Crystal	Symmetry	System	Method	Remark	Transition level above valence band (+1/0) [eV]
SrLa2Te4	I-42d	F on Te's site	ML-r2SCAN+rVV10 with HSE06 band edges	further charges may be stable	1.78
BaAl₂O₄	P2₁2₁2₁	Zn dopant on an Al site	ML-HSE06	further charges may be stable	0.59
Nd₃O₃(PO₄)	C2/m	O interstitial	ML-HSE06	further charges may be stable; 4f levels left out	0.86
SrP2	P21/c	Ga on P's site	ML-r2SCAN with HSE06 band edges	further charges may be stable	0.25
velikite (Cu₂HgSnS₄)	-	La dopant on a Hg site	ML-r2SCAN with HSE06 band edges	further charges may be stable	0.68
Sc₂InGaTe₂S₄	C2	N dopant on a S site	ML-r2SCAN+rVV10 with HSE06 band edges	further charges may be stable	0.03
ordered MgTe₀.₅Se₀.₅	I-42d	Cl dopant on a Se site	ML-r2SCAN+rVV10 with HSE06 band edges	further charges may be stable	3.00
emplectite (BiCuS₂)	-	Ni dopant on a Cu site	ML-HSE06	further charges may be stable	0.60